Surrogate-model predictions

According to ML-r2SCAN+rVV10, a film of Pm-3m ScAl3(111) on Fm-3m ThSe(100) has a work of separation of 1.51 J/m^2. According to ML-r2SCAN+rVV10, a film of P4/mbm V3B2(201) on P4mm PbTiO3(100) (remark: this method failed a lab check: work of separation) has a work of separation of 2.41 J/m^2. At the ML-r2SCAN+rVV10 level, a film of P6/mmm CoSn(10-10) on Im-3m Mo(110) shows a work of separation of 4.06 J/m^2. At the ML-r2SCAN+rVV10 level, a film of P-3m1 MgI2(0001) on Pnma BaCu2Se2(100) shows a work of separation of 0.31 J/m^2.